SrSn0.75Hf0.25O3/KTaO3 interface, (001) orientation, at the in-plane lattice constant of SrTiO3 by an ML model of a dielectric-dependent hybrid + SOC (remark: this method failed a lab check) => conduction band discontinuity ΔEc (positive if higher in KTaO3) -1.53 eV
SrHfO3/PbHfO3 on SrHfO3(001) by an ML model of a dielectric-dependent hybrid + SOC (remark: this method failed a lab check) => conduction band discontinuity ΔEc (positive if higher in PbHfO3) -1.69 eV
KSb0.5Nb0.5O3/Ba0.5Sr0.5Sn0.75Ge0.25O3 interface, (001) orientation, at the in-plane lattice constant of KNb0.5Sb0.5O3 by an ML model of a dielectric-dependent hybrid + SOC (remark: this method failed a lab check) => conduction band discontinuity ΔEc (positive if higher in Ba0.5Sr0.5Sn0.75Ge0.25O3) -1.23 eV
NaTa0.25Sb0.75O3/LaAlO3 on LaAl0.75Sc0.25O3(001) by an ML model of a dielectric-dependent hybrid + SOC (remark: this method failed a lab check) => conduction band discontinuity ΔEc (positive if higher in LaAlO3) 1.66 eV